Machine-learning estimates, not calculations

We ran surrogate r²SCAN+rVV10 on W2C(101) (Pbcn) with a Pd3S(110) (Cmcm) overlayer and found that its work of separation is 4.02 J/m2. When Fm-3m Ag(111) on Pnnm RuP2(001) is calculated with surrogate r²SCAN+rVV10 (remark: this method failed a lab check: work of separation), the work of separation is 2.06 J/m2. When BaAl2O4(0001) (P6_322) with a Mo(110) (Im-3m) overlayer is calculated with surrogate r²SCAN+rVV10 (remark: this method failed a lab check: work of separation), the work of separation is 1.8 J/m2. When Sn(100) (I4_1/amd) with a TaNi3(001) (Pmmn) overlayer is calculated with surrogate r²SCAN+rVV10, the work of separation is 2.89 J/m2. We ran surrogate r²SCAN+rVV10 on Zr2Si(101) (I4/mcm) with a Sn(100) (I4_1/amd) overlayer and found that its work of separation is 2.49 J/m2. When P6/mmm YSi2(11-20) on Pnma IrGe(011) is calculated with surrogate r²SCAN+rVV10, the work of separation is 2.31 J/m2. When KSmS2(0001) (R-3m) with an Ar(100) (Fm-3m) overlayer is calculated with surrogate r²SCAN+rVV10, the work of separation is 0.08 J/m2. We ran surrogate r²SCAN+rVV10 on the interface between Hf(0001) and Al2O3(100) (β-gallia type) (remark: this method failed a lab check: a work of adhesion's change between two substrates) and found that its work of separation is 1.31 J/m2.